Task: estimate the ML-r²SCAN result for TaV2Sn2C2 (space group P-3m1).
Answer: incompressibility 141 GPa

Task: estimate the ML-r2SCAN+rVV10 with HSE06 band edges result for MoSSe monolayer (S side down) supported on PdTe2 (remark: this method failed a lab check).
Answer: Schottky barrier Φn 0.49 eV